Surrogate-model predictions

Q: What does estimated r2SCAN+rVV10 give for ruthenium(0001) on niobium monoxide-structured niobium monoxide (110) (remark: this method has passed no lab check, and failed one on pairs that react)?
A: The work of separation is 3.71 J/m².

Q: What does estimated r2SCAN+rVV10 give for ScAl3C3(10-10) [P63/mmc]/silicon(111) [Fd-3m]?
A: The work of separation is 1.5 J/m².

Q: What does estimated r2SCAN+rVV10 give for molybdenum(100) [Im-3m]/yttrium scandate (001) [Pnma] (remark: this method failed a lab check: work of separation)?
A: The work of separation is 2.47 J/m².

Task: estimate the estimated r2SCAN+rVV10 result for Mo3Te4(11-20) [R-3]/tin(101) [I41/amd].
Answer: work of separation 0.66 J/m²

Task: estimate the estimated r2SCAN+rVV10 result for SrGa2Te4(010) [Cccm]/indium monoselenide (0001) [R3m].
Answer: work of separation 0.24 J/m²

Q: What does estimated r2SCAN+rVV10 give for rhodium(110) [Fm-3m]/Ti3B4(001) [Immm]?
A: The work of separation is 5.12 J/m².

Q: What does estimated r2SCAN+rVV10 give for Ti3B4(001) [Immm]/Ta3AlC2(0001) [P63/mmc]?
A: The work of separation is 3.81 J/m².

Task: estimate the estimated r2SCAN+rVV10 result for thallium(0001) on Sr-terminated orthorhombic perovskite-structured strontium zirconate (010) (remark: this method failed a lab check: a work of adhesion's change between two substrates).
Answer: work of separation 0.6 J/m²

Q: What does estimated r2SCAN+rVV10 give for CaZnF4(001) [I41/a]/hafnium oxide (001) [P42/nmc]?
A: The work of separation is 2.27 J/m².

Q: What does estimated r2SCAN+rVV10 give for palladium(111) on MnP-structured platinum silicide (111) (remark: this method has passed no lab check, and failed one on pairs that react)?
A: The work of separation is 3.51 J/m².

Task: estimate the estimated r2SCAN+rVV10 result for yttrium disilicate (110) [C2/m]/HoAuSn(110) [F-43m].
Answer: work of separation 1.26 J/m²

Task: estimate the estimated r2SCAN+rVV10 result for niobium phosphide (101) [I41md]/PtAl(111) [P213].
Answer: work of separation 3.41 J/m²

Task: estimate the estimated r2SCAN+rVV10 result for CoPt(101) [P4/mmm]/Zr5Te6(10-11) [P-3m1].
Answer: work of separation 1.63 J/m²

Q: What does estimated r2SCAN+rVV10 give for Ti2InN(0001) [P63/mmc]/tin selenide (010) [Cmcm] (remark: this method failed a lab check: work of separation)?
A: The work of separation is 2.93 J/m².

Task: estimate the estimated r2SCAN+rVV10 result for diiridium phosphide (111) [Fm-3m]/YIr2(111) [Fd-3m].
Answer: work of separation 3.63 J/m²

Q: What does estimated r2SCAN+rVV10 give for TmAu(111) [Pm-3m]/Nb4O5(201) [P42/nmc]?
A: The work of separation is 2.16 J/m².

Q: What does estimated r2SCAN+rVV10 give for Fd-3m ScNi2(111) on P4/mmm Ca3BN3(110) (remark: this method failed a lab check: work of separation)?
A: The work of separation is 2.09 J/m².

Task: estimate the estimated r2SCAN+rVV10 result for zirconium tritelluride (001) [P21/m]/ScNiSb(100) [F-43m] (remark: this method failed a lab check: work of separation).
Answer: work of separation 1.28 J/m²

Q: What does estimated r2SCAN+rVV10 give for tantalum monoboride (001) [Cmcm]/dicalcium silicide (100) [Pnma] (remark: this method failed a lab check: work of separation)?
A: The work of separation is 2.11 J/m².

Q: What does estimated r2SCAN+rVV10 give for P6/mmm ZrB2(10-11) on P63mc MgTe(10-10) (remark: this method failed a lab check: work of separation)?
A: The work of separation is 1.18 J/m².

Task: estimate the estimated r2SCAN+rVV10 result for Ba3SnO(100) [Pm-3m]/HoRh(100) [Pm-3m].
Answer: work of separation 2.19 J/m²

Q: What does estimated r2SCAN+rVV10 give for ditantalum boride (001) [I4/mcm]/calcium sulfide (100) [Fm-3m] (remark: this method failed a lab check: work of separation)?
A: The work of separation is 1.17 J/m².

Q: What does estimated r2SCAN+rVV10 give for Co2MnSi(110) [Fm-3m]/neodymium scandate (100) [Pnma] (remark: this method failed a lab check: work of separation)?
A: The work of separation is 1.74 J/m².

Q: What does estimated r2SCAN+rVV10 give for bismuth(01-12) [R-3m]/iridium(110) [Fm-3m]?
A: The work of separation is 2.89 J/m².

Task: estimate the estimated r2SCAN+rVV10 result for P4/mbm Mo3B2(110) on Im-3m Ra(110).
Answer: work of separation 2.14 J/m²

Q: What does estimated r2SCAN+rVV10 give for I4/mmm TaNi2(001) on P212121 Ag2SiO3(001) (remark: this method failed a lab check: work of separation)?
A: The work of separation is 2.93 J/m².

Q: What does estimated r2SCAN+rVV10 give for P63/mmc Cd(0001) on Pm-3m YPt3(100)?
A: The work of separation is 2.9 J/m².

Q: What does estimated r2SCAN+rVV10 give for cobalt aluminide (110) on ζ-Fe2N-structured divanadium carbide (110) (remark: this method has passed no lab check, and failed one on pairs that react)?
A: The work of separation is 3.97 J/m².

Q: What does estimated r2SCAN+rVV10 give for Pm-3m Sc3InN(100) on P21/m Nb2Se3(10-1)?
A: The work of separation is 1.66 J/m².

Task: estimate the estimated r2SCAN+rVV10 result for aluminum diboride (0001) [P6/mmm]/copper(I) iodide (110) [F-43m] (remark: this method failed a lab check: work of separation).
Answer: work of separation 0.74 J/m²

Task: estimate the estimated r2SCAN+rVV10 result for Fm-3m Ir(111) on Pmn21 AgCd2GaS4(100) (remark: this method failed a lab check: work of separation).
Answer: work of separation 1.79 J/m²

Q: What does estimated r2SCAN+rVV10 give for NdGa2(0001) [P6/mmm]/ZrNi3(10-10) [P63/mmc]?
A: The work of separation is 3.51 J/m².